ML estimates for real and hypothetical materials

At the ML model of a dielectric-dependent hybrid + SOC level, a La0.5Y0.5Al0.5Sc0.5O3/Pb0.5Ca0.5SnO3 heterostructure, coherently strained to (001)-oriented LSAT (remark: this method failed a lab check) shows a valence band discontinuity ΔEv (positive if higher in the first layer) of -0.96 eV. According to an ML model of a dielectric-dependent hybrid + SOC, an Y0.5La0.5ScO3/La0.5Y0.5Al0.75Lu0.25O3 heterostructure, coherently strained to (001)-oriented SrSnO3 (remark: this method failed a lab check) has a valence band discontinuity ΔEv (positive if higher in the first layer) of -0.09 eV. At the ML model of a dielectric-dependent hybrid + SOC level, BaZrO3/Ca0.5Pb0.5Hf0.75Sn0.25O3 on PrScO3(001) (remark: this method failed a lab check) shows a valence band discontinuity ΔEv (positive if higher in the first layer) of -1.40 eV. According to an ML model of a dielectric-dependent hybrid + SOC, a PbGe0.5Hf0.5O3/Y0.5Bi0.5Al0.25Sc0.75O3 heterostructure, coherently strained to (001)-oriented LaAl0.75Sc0.25O3 (remark: this method failed a lab check) has a valence band discontinuity ΔEv (positive if higher in the first layer) of -0.27 eV. According to an ML model of a dielectric-dependent hybrid + SOC, an Y0.5La0.5GaO3/CaGeO3 heterostructure, coherently strained to (001)-oriented AgSbO3 (remark: this method failed a lab check) has a valence band discontinuity ΔEv (positive if higher in the first layer) of 0.07 eV. At the ML model of a dielectric-dependent hybrid + SOC level, a PbTiO3/Ag0.5Na0.5SbO3 heterostructure, coherently strained to (001)-oriented NaSbO3 (remark: this method failed a lab check) shows a valence band discontinuity ΔEv (positive if higher in the first layer) of 0.63 eV. According to an ML model of a dielectric-dependent hybrid + SOC, a NaTaO3/Pb0.5Ba0.5TiO3 heterostructure, coherently strained to (001)-oriented PbZrO3 (remark: this method failed a lab check) has a valence band discontinuity ΔEv (positive if higher in the first layer) of -0.57 eV. According to an ML model of a dielectric-dependent hybrid + SOC, a β-Ga1.75Al0.25O3/β-In0.5Al0.5GaO3 heterostructure, coherently strained to (001)-oriented β-AlIn0.25Ga0.75O3 (remark: this method failed a lab check) has a valence band discontinuity ΔEv (positive if higher in the first layer) of -0.25 eV. At the ML model of a dielectric-dependent hybrid + SOC level, a SrHfO3/AgNbO3 heterostructure, coherently strained to (001)-oriented NaTaO3 (remark: this method failed a lab check) shows a valence band discontinuity ΔEv (positive if higher in the first layer) of -1.29 eV. According to an ML model of a dielectric-dependent hybrid + SOC, Ba0.5Sr0.5HfO3/LaInO3 on YSc0.25In0.75O3(001) (remark: this method failed a lab check) has a valence band discontinuity ΔEv (positive if higher in the first layer) of -0.63 eV. According to an ML model of a dielectric-dependent hybrid + SOC, a β-In0.5Al1.5O3/β-Ga1.5Al0.5O3 heterostructure, coherently strained to (010)-oriented β-Ga2O3 (remark: this method failed a lab check) has a valence band discontinuity ΔEv (positive if higher in the first layer) of -0.32 eV. According to an ML model of a dielectric-dependent hybrid + SOC, a LaAlO3/BaTi0.75Sn0.25O3 heterostructure, coherently strained to (001)-oriented SrTiO3 (remark: this method failed a lab check) has a valence band discontinuity ΔEv (positive if higher in the first layer) of 0.06 eV. According to an ML model of a dielectric-dependent hybrid + SOC, a SrSn0.5Zr0.5O3/LaSc0.75Ga0.25O3 heterostructure, coherently strained to (001)-oriented BaSnO3 (remark: this method failed a lab check) has a valence band discontinuity ΔEv (positive if higher in the first layer) of -0.64 eV. According to an ML model of a dielectric-dependent hybrid + SOC, a Bi0.5Y0.5ScO3/LaAlO3 heterostructure, coherently strained to (001)-oriented Ca0.5Pb0.5Zr0.5Ge0.5O3 (remark: this method failed a lab check) has a valence band discontinuity ΔEv (positive if higher in the first layer) of 0.91 eV. According to an ML model of a dielectric-dependent hybrid + SOC, a LaYO3/BaHf0.25Zr0.75O3 heterostructure, coherently strained to (001)-oriented SrTiO3 (remark: this method failed a lab check) has a valence band discontinuity ΔEv (positive if higher in the first layer) of 0.39 eV. According to an ML model of a dielectric-dependent hybrid + SOC, a LaGaO3/BaGe0.25Zr0.75O3 heterostructure, coherently strained to (001)-oriented KTa0.25Nb0.75O3 (remark: this method failed a lab check) has a valence band discontinuity ΔEv (positive if higher in the first layer) of 0.26 eV. According to an ML model of a dielectric-dependent hybrid + SOC, a β-Ga1.25Al0.75O3/β-Ga0.5Al1.5O3 heterostructure, coherently strained to (010)-oriented β-Ga2O3 (remark: this method failed a lab check) has a valence band discontinuity ΔEv (positive if higher in the first layer) of 0.15 eV. At the ML model of a dielectric-dependent hybrid + SOC level, KTaO3/PbSnO3 on LaScO3(001) (remark: this method failed a lab check) shows a valence band discontinuity ΔEv (positive if higher in the first layer) of -0.48 eV. According to an ML model of a dielectric-dependent hybrid + SOC, KTa0.25Nb0.75O3/BaSn0.25Ti0.75O3 on NdScO3(001) (remark: this method failed a lab check) has a valence band discontinuity ΔEv (positive if higher in the first layer) of 0.13 eV. At the ML model of a dielectric-dependent hybrid + SOC level, a PbTi0.25Sn0.75O3/BaTi0.75Sn0.25O3 heterostructure, coherently strained to (001)-oriented AgNbO3 (remark: this method failed a lab check) shows a valence band discontinuity ΔEv (positive if higher in the first layer) of 0.74 eV. According to an ML model of a dielectric-dependent hybrid + SOC, a β-Al0.25In0.5Ga1.25O3/β-Al1.25In0.25Ga0.5O3 heterostructure, coherently strained to (010)-oriented β-AlIn0.5Ga0.5O3 (remark: this method failed a lab check) has a valence band discontinuity ΔEv (positive if higher in the first layer) of 0.26 eV. According to an ML model of a dielectric-dependent hybrid + SOC, a SrSnO3/CaHfO3 heterostructure, coherently strained to (001)-oriented KTaO3 (remark: this method failed a lab check) has a valence band discontinuity ΔEv (positive if higher in the first layer) of -0.34 eV. At the ML model of a dielectric-dependent hybrid + SOC level, a Pb0.5Sr0.5HfO3/Ba0.5Sr0.5Sn0.75Ge0.25O3 heterostructure, coherently strained to (001)-oriented Ba0.5Pb0.5TiO3 (remark: this method failed a lab check) shows a valence band discontinuity ΔEv (positive if higher in the first layer) of 1.35 eV. At the ML model of a dielectric-dependent hybrid + SOC level, AgNb0.75Sb0.25O3/PbGeO3 on SrHf0.25Ti0.75O3(001) (remark: this method failed a lab check) shows a valence band discontinuity ΔEv (positive if higher in the first layer) of -0.27 eV. At the ML model of a dielectric-dependent hybrid + SOC level, a β-Al0.25In0.5Ga1.25O3/β-Ga0.75Al1.25O3 heterostructure, coherently strained to (010)-oriented β-Al0.25Ga1.75O3 (remark: this method failed a lab check) shows a valence band discontinuity ΔEv (positive if higher in the first layer) of 0.24 eV. According to an ML model of a dielectric-dependent hybrid + SOC, an Ag0.5Na0.5NbO3/KNb0.25Ta0.75O3 heterostructure, coherently strained to (001)-oriented BaSn0.5Ge0.5O3 (remark: this method failed a lab check) has a valence band discontinuity ΔEv (positive if higher in the first layer) of 0.57 eV. According to an ML model of a dielectric-dependent hybrid + SOC, a CaTi0.25Zr0.75O3/NaSbO3 heterostructure, coherently strained to (001)-oriented NaTa0.75Sb0.25O3 (remark: this method failed a lab check) has a valence band discontinuity ΔEv (positive if higher in the first layer) of 0.70 eV. According to an ML model of a dielectric-dependent hybrid + SOC, a CaGe0.5Zr0.5O3/KSb0.5Ta0.5O3 heterostructure, coherently strained to (001)-oriented SrTiO3 (remark: this method failed a lab check) has a valence band discontinuity ΔEv (positive if higher in the first layer) of 0.12 eV. According to an ML model of a dielectric-dependent hybrid + SOC, a Sr0.5Ba0.5TiO3/Bi0.5Y0.5ScO3 heterostructure, coherently strained to (001)-oriented NdGaO3 (remark: this method failed a lab check) has a valence band discontinuity ΔEv (positive if higher in the first layer) of -0.87 eV. At the ML model of a dielectric-dependent hybrid + SOC level, a BaTi0.75Sn0.25O3/LaIn0.75Al0.25O3 heterostructure, coherently strained to (001)-oriented K0.5Ag0.5NbO3 (remark: this method failed a lab check) shows a valence band discontinuity ΔEv (positive if higher in the first layer) of -0.21 eV. According to an ML model of a dielectric-dependent hybrid + SOC, BiAl0.75Ga0.25O3/PbHf0.5Ti0.5O3 on LaGaO3(001) (remark: this method failed a lab check) has a valence band discontinuity ΔEv (positive if higher in the first layer) of -0.32 eV. At the ML model of a dielectric-dependent hybrid + SOC level, a PbZrO3/PbSnO3 heterostructure, coherently strained to (001)-oriented SrHf0.75Ti0.25O3 (remark: this method failed a lab check) shows a valence band discontinuity ΔEv (positive if higher in the first layer) of 0.35 eV.